# Surrogate-model predictions for known or invented materials

[ML-r²SCAN] Ba3Sr3Si2Ge9 [Pnma]: optical dielectric constant = 12.6
[an ML model of a learned potential] amorphous Si87La8Y5 oxide: volumetric mass density = 2.63 g/cm³